# Learned estimates of DFT results for possibly hypothetical materials (not calculations)

We ran ML-r2SCAN+rVV10 on tetragonal BiMnCs (P4/nmm) (at 300 K) and found that its isotopically pure lattice thermal conductivity is 2.02 W/(m K).
We ran ML-DFT (r2SCAN) on trigonal Cu$_{2}$Pt$_{13}$Ni$_{3}$ (P31m) and found that its shear modulus is 83 GPa.
When amorphous SiO$_{2}$/HfO$_{2}$ with a dipole layer of Cs oxide is calculated with ML-DFT (r2SCAN) (remark: a learned potential made the glass; this method failed a lab check; the HfO2 is largely crystalline), the threshold shift is -2.185 V.
When orthorhombic Ru$_{3}$SeS$_{5}$ (Pmn2$_{1}$) (at 300 K) is calculated with ML-DFT (r2SCAN), the isotopically pure lattice thermal conductivity is 22.1 W/(m K).
We ran ML-r2SCAN+rVV10 with HSE06 band edges on the interface between K(110) and spinel-type MgGa$_{2}$O$_{4}$(001) and found that its electron barrier is 0.22 eV.
When RhF$_{3}$(01$\bar{1}$2) [R$\bar{3}$c] covered by LaMg(110) [Pm$\bar{3}$m] is calculated with ML-r2SCAN+rVV10 (remark: this method failed a lab check), the work of separation is 5.06 J/m².
We ran ML-DFT (r2SCAN) on CdMg on a-HfO$_{2}$, with 7 O/nm² at the interface (remark: a learned potential made the glass) and found that its unrelaxed work of separation is 3.93 J/m².
We ran ML-DFT (r2SCAN) on Si in an hcp Co matrix (T = 550 K) and found that its free energy of segregation to grain boundaries is -0.26 eV.
When B$_\text{Ag}$ in monoclinic PuAg$_{2}$Na$_{2}$Se$_{4}$ (C2/m) is calculated with ML-r2SCAN with HSE06 band edges (remark: further charges may be stable), the transition level above valence band (+1/0) is 0.71 eV.
When a (201)-oriented surface of monoclinic Ce$_{3}$S$_{4}$ (C2/m) is calculated with ML-r2SCAN+rVV10, the work function is 3.43 eV.
We ran ML-HSE06 with spin–orbit coupling on the In$_{x}$Al$_{1-x}$P (x = 0.1875)/Zn$_{0.5625}$Cd$_{0.4375}$S$_{0.9375}$Te$_{0.0625}$ interface, (001) orientation, at the in-plane lattice constant of GaAs (remark: this method failed a lab check) and found that its hole barrier from the first layer into the second is 0.39 eV.
We ran ML-hybrid DFT (HSE06) on Cl$_\text{O}$ in orthorhombic HfLu$_{2}$O$_{5}$ (Cmcm) (remark: further charges may be stable) and found that its transition level above valence band (+1/0) is 4.89 eV.
We ran ML-r2SCAN with HSE06 band edges on a Ti$_{3}$Pt$_{5}$/O-terminated diamond(100) stack (remark: this method failed a lab check) and found that its electron barrier is 3.01 eV.
When monoclinic Pb$_{5}$S$_{2}$I$_{6}$ (C2/m) is calculated with ML-hybrid DFT (HSE06), the electronic permittivity is 6.59.
We ran ML-DFT (r2SCAN) on tetragonal Co$_{4}$AlZr$_{4}$Th$_{4}$N$_{11}$ (I$\bar{4}$) and found that its predicted band gap is 0.00 eV.
When a-Ga$_{23}$Ge$_{19}$Se$_{58}$ is calculated with ML-r2SCAN+rVV10 (remark: a learned potential made the glass), the formation energy is -0.41 eV/atom.